Q: What does ML-r2SCAN give for the crystalline Hf3OsN4–a-ZrO2 interface, interfacial oxygen 7 nm⁻² (remark: a learned potential made the glass; this method failed a lab check)?
A: The gate electrode EWF is 4.36 eV.

Q: What does ML-r2SCAN+U+rVV10 give for Mo4Ni4O18Se (#161)?
A: The formation energy from the elements is -1.58 eV atom⁻¹.

Q: What does ML-r2SCAN+rVV10 with HSE06 band edges give for the NiAl (110)/1L Bi2Se3 contact (remark: this method failed a lab check)?
A: The Schottky barrier height for electrons is -0.71 eV.

Task: estimate the ML-r2SCAN result for a (111)-oriented Mo4SnTiWZn surface (#123).
Answer: specific surface energy 2.47 J m-2

Task: estimate the ML-DD-RSH-CAM result for Nb_W in tricalcium tungstate (#148) (remark: further charges may be stable).
Answer: (0/−) acceptor level above the valence band 2.41 eV

Q: What does ML-r2SCAN+rVV10 with HSE06 band edges give for ThGe (100) deposited on GeSe (100) (remark: this method failed a lab check)?
A: The Schottky barrier height for electrons is 0.66 eV.

Task: estimate the ML-r2SCAN+rVV10 result for neodymium indate (#62) (remark: without LO-TO splitting).
Answer: highest optical phonon frequency at Γ 631 cm^-1

Task: estimate the ML-r2SCAN result for Mo7OsS4Se12 (#6).
Answer: formation energy from the elements -0.73 eV atom⁻¹